Task: estimate the ML-r2SCAN+rVV10 result for Rb2PoBr6 (I4/m).
Answer: splitting of the top two valence bands 0.244 eV

Q: What does ML-r2SCAN+rVV10 give for orthorhombic SiH2Se (Pnna)?
A: The splitting of the top two valence bands is 0.012 eV.

Q: What does ML-r2SCAN+rVV10 give for tetragonal HfNa4Se4 (P4_2/nmc)?
A: The splitting of the top two valence bands is 0.001 eV.

Task: estimate the ML-r2SCAN result for monoclinic BaGeP2O8 (C2/m).
Answer: splitting of the top two valence bands 0.157 eV

Q: What does ML-r2SCAN+rVV10 give for orthorhombic AuLaSrSe3 (P2_12_12)?
A: The splitting of the top two valence bands is 0.011 eV.

Q: What does ML-r2SCAN give for monoclinic RhSn2Tl2Li3Se6O2 (C2/m)?
A: The splitting of the top two valence bands is 0.107 eV.

Task: estimate the ML-r2SCAN result for CSe2 (Pnma).
Answer: splitting of the top two valence bands 0.000 eV

Task: estimate the ML-r2SCAN+rVV10 result for Ge3H8N4O2S (P21/c).
Answer: splitting of the top two valence bands 0.002 eV

Q: What does ML-r2SCAN+rVV10 give for monoclinic Ni2H12IBrO18 (P2_1/c)?
A: The splitting of the top two valence bands is 0.003 eV.

Q: What does ML-r2SCAN give for monoclinic TaScO4 (P2/c)?
A: The splitting of the top two valence bands is 0.011 eV.

Task: estimate the ML-r2SCAN result for monoclinic ZnAlF5 (P2_1/c).
Answer: splitting of the top two valence bands 0.001 eV

Task: estimate the ML-r2SCAN result for triclinic WBi14O24 (P1).
Answer: splitting of the top two valence bands 0.015 eV

Q: What does ML-r2SCAN+rVV10 give for rhombohedral ReCuAgCl6 (R3)?
A: The splitting of the top two valence bands is 0.005 eV.

Task: estimate the ML-r2SCAN+rVV10 result for C10H17TaO (P-1).
Answer: splitting of the top two valence bands 0.049 eV

Task: estimate the ML-r2SCAN result for Ba3MgTa2O9 (P21/c).
Answer: splitting of the top two valence bands 0.001 eV

Q: What does ML-r2SCAN give for NaMg(SeO4)F (C2/c)?
A: The splitting of the top two valence bands is 0.003 eV.

Q: What does ML-r2SCAN give for Sr3ScRhO6 (R-3c)?
A: The splitting of the top two valence bands is 0.004 eV.

Task: estimate the ML-r2SCAN result for tetragonal CeBaNa2F8 (I-4m2).
Answer: splitting of the top two valence bands 0.013 eV

Task: estimate the ML-r2SCAN result for tetragonal NpYPbO6 (P4_2nm).
Answer: splitting of the top two valence bands 0.039 eV

Task: estimate the ML-r2SCAN result for monoclinic HgB2S4 (P2_1/c).
Answer: splitting of the top two valence bands 0.010 eV

Q: What does ML-r2SCAN give for tetragonal Al2SiO6H2 (P4mm)?
A: The splitting of the top two valence bands is 0.018 eV.

Task: estimate the ML-r2SCAN+rVV10 result for monoclinic C18H22I2N2O7 (C2).
Answer: splitting of the top two valence bands 0.017 eV

Q: What does ML-r2SCAN+rVV10 give for tetragonal Ba4SiP4 (P4_2/nmc)?
A: The splitting of the top two valence bands is 0.001 eV.

Task: estimate the ML-r2SCAN+rVV10 result for orthorhombic ZnCs2GeS4 (Fddd).
Answer: splitting of the top two valence bands 0.002 eV

Q: What does ML-r2SCAN give for Ra3SrSi2O8 (P-3m1)?
A: The splitting of the top two valence bands is 0.001 eV.

Task: estimate the ML-r2SCAN result for trigonal ordered NaSe0.5S1.5 (P-3m1).
Answer: splitting of the top two valence bands 0.029 eV

Q: What does ML-r2SCAN+rVV10 give for ScRbMg2ZrTe4 (P2)?
A: The splitting of the top two valence bands is 0.347 eV.

Task: estimate the ML-r2SCAN result for monoclinic GaBeSiN3 (Cc).
Answer: splitting of the top two valence bands 0.074 eV

Task: estimate the ML-r2SCAN result for orthorhombic CoCuGeS4 (Imma).
Answer: splitting of the top two valence bands 0.002 eV

Q: What does ML-r2SCAN+rVV10 give for monoclinic K20CsFr3Br24 (C2/m)?
A: The splitting of the top two valence bands is 0.002 eV.

Task: estimate the ML-r2SCAN result for tetragonal Li2PoF6 (P4/n).
Answer: splitting of the top two valence bands 0.181 eV

Task: estimate the ML-r2SCAN+rVV10 result for monoclinic Mg3K2O4 (P2/c).
Answer: splitting of the top two valence bands 0.005 eV